Machine-learning estimates, not calculations

monoclinic NbSe3 (001) deposited on orthorhombic NaAlF4 (010)
functional: ML-r2SCAN+rVV10
remark: this method failed a lab check: work of separation
interface separation energy: 0.25 J m-2

cubic ZrN (100) deposited on orthorhombic BiCuS2 (001)
functional: ML-r2SCAN+rVV10
remark: this method failed a lab check: work of separation
interface separation energy: 1.62 J m-2

P4/nmm PrSF(001) on I-43m Ca4Al6O13(100)
functional: ML-r2SCAN+rVV10
interface separation energy: 0.86 J m-2

tetragonal NbP (001) deposited on cubic Al (111)
functional: ML-r2SCAN+rVV10
interface separation energy: 3.75 J m-2

F-43m LiZnP(110) on Fm-3m Mg2Si(111)
functional: ML-r2SCAN+rVV10
interface separation energy: 0.89 J m-2

P213 RhSi(110) on R-3m KNdTe2(10-14)
functional: ML-r2SCAN+rVV10
remark: this method failed a lab check: work of separation
interface separation energy: 0.9 J m-2

rhombohedral Bi3Se4 (0001) deposited on cubic CaF2 (111)
functional: ML-r2SCAN+rVV10
remark: this method failed a lab check: work of separation
interface separation energy: 0.21 J m-2

cubic ThGe (100) deposited on rhombohedral Ga2O3 (10-11)
functional: ML-r2SCAN+rVV10
remark: this method failed a lab check: work of separation
interface separation energy: 2.44 J m-2

cubic TmTl (110) deposited on trigonal SrMg2As2 (0001)
functional: ML-r2SCAN+rVV10
remark: this method failed a lab check: work of separation
interface separation energy: 1.21 J m-2

tetragonal Ta2Si (101) deposited on orthorhombic Fe3C (110)
functional: ML-r2SCAN+rVV10
interface separation energy: 3.95 J m-2

Cmcm ZrSi2(001) on Pm-3m TiIr3(110)
functional: ML-r2SCAN+rVV10
interface separation energy: 4.56 J m-2

hexagonal MnAs (10-10) deposited on hexagonal YbSi2 (11-21)
functional: ML-r2SCAN+rVV10
interface separation energy: 1.77 J m-2